| Formula | Symmetry | Case | Functional | Remark | Result |
|---|---|---|---|---|---|
| In₂O₃-ZnO-SnO₂ glass (molar ratio 32.5:46.4:21.2) | - | - | ML-r2SCAN+rVV10 | a learned potential made the glass | density 6.51 g/cm³ |
| SnPoO₄ | Cmmm | neutral vacant O site, O-rich | ML-r2SCAN meta-GGA | - | formation energy 3.12 eV |
| ZrH5C2PO3 | P-1 | - | ML-r2SCAN+rVV10 | - | bulk modulus 24.5 GPa |
| Sc3Si on amorphous HfSiO4 with 4.5 O/nm² between them | - | - | ML-r2SCAN meta-GGA | a learned potential made the glass | unrelaxed work of separation 2.74 J/m² |
| amorphous Ti47As34Al19 oxide | - | - | an ML model of a learned potential | - | density 3.77 g/cm³ |
| V₃TmO₈ | C2/m | - | ML-r2SCAN+U | - | hole mass 6.0 m_e |
| Sb₄As₂O₉ | P1 | - | ML-r2SCANh | - | static dielectric constant 10.9 |
| Ga₆Ca₅O₁₄ | P2₁/c | Ca-site vanadium | ML-HSE06 hybrid DFT | further charges may be stable | transition level above valence band (0/-1) 4.77 eV |
| InAlAs (68.75% In)/In₀.₅Ga₀.₅As₀.₁₂₅P₀.₈₇₅ on GaAs(110) | - | - | ML-HSE06 with spin–orbit coupling | this method failed a lab check | electron barrier from the first layer into the second 0.30 eV |
| Pm-3m PrMg(100) on P42/mnm GeO2(110) | - | - | ML-r2SCAN+rVV10 | this method failed a lab check | work of separation 3.25 J/m² |
| SnAl₂MgLaN₅ | I-42m | - | ML-r2SCAN meta-GGA | - | formation energy -1.03 eV/atom |
| Ca3Al2N4 | C2/m | - | ML-HSE06 hybrid DFT | - | estimated band gap 2.58 eV |
| CaAl3NOF12 | R3m | - | ML-r2SCAN+rVV10 | - | formation energy -3.34 eV/atom |
| Ti₃Cu₂O₇ | P2₁/c | - | ML-r2SCAN meta-GGA | - | electronic permittivity 7.03 |
| LiY₄NTe₂ | P2/m | - | ML-r2SCAN meta-GGA | - | shear modulus 38.3 GPa |
| RuMgLaRaO₆ | I-4 | (100) surface, from the bulk band edges | ML-HSE06 hybrid DFT | - | ionization potential 6.46 eV |
| face-centered cubic aluminum | - | Au in dilute solid solution | ML-r2SCAN meta-GGA | - | heat of solution from its element -0.47 eV |
| Ba15Cr5P8N12 | C2/m | - | ML-r2SCAN meta-GGA | - | shear modulus 26.6 GPa |
| Ca3Zr2Se6 | C2 | neutral Se vacancy, Se-rich | ML-r2SCAN meta-GGA | - | formation energy 4.33 eV |
| ErSHSe | Cm | - | ML-r2SCAN+rVV10 | - | electron effective mass 0.72 m_e |
| Ga₂SeTe bilayer | - | - | ML-r2SCAN+rVV10 | this method failed a lab check | work of separation 0.242 J/m² |
| Cd0.875Mg0.125Se/Al0.1875Ga0.8125Sb on InP(110) | - | - | ML-HSE06 with spin–orbit coupling | this method failed a lab check | hole barrier from the first layer into the second -1.68 eV |
| TaMg₂N₃ | Cmc2₁ | (100) surface | ML-r2SCAN meta-GGA | - | ionization potential 4.89 eV |
| SnIn₂SiP₄ | Fmm2 | - | ML-r2SCAN meta-GGA | - | bulk modulus 61 GPa |
| monolayer HfSe2 on Mg(0001) | - | - | ML-r2SCAN+rVV10 | - | unrelaxed work of separation 0.55 J/m² |
| Nb₃Sr₂Li₂O₁₀ | I4/mmm | (100) surface | ML-r2SCAN meta-GGA | - | work function 2.33 eV |
| β-Ga₂O₃/β-(Al₀.₇₅In₀.₂₅)₂O₃ on β-Al₀.₂₅Ga₁.₇₅O₃(010) | - | - | an ML model of a dielectric-dependent hybrid with spin–orbit coupling | this method failed a lab check | electron barrier from the first layer into the second 0.79 eV |
| ZnO–SiO₂ glass (94 mol% ZnO, 6 mol% SiO₂) | - | - | ML-r2SCAN+rVV10 | a learned potential made the glass | density 5.28 g/cm³ |
| MoZr₄C₄ | I4/m | (001) surface | ML-r2SCAN meta-GGA | - | work function 3.65 eV |
| CaIr3Si | Pm-3m | (100) surface | ML-r2SCAN meta-GGA | - | surface energy 1.88 J/m2 |
| SnRhSb | P2₁/c | (010) surface | ML-RPBE | - | surface energy 0.65 J/m2 |
| TaSe₂/monolayer BiOI contact | - | - | ML-r2SCAN+rVV10 | - | unrelaxed work of separation 0.24 J/m² |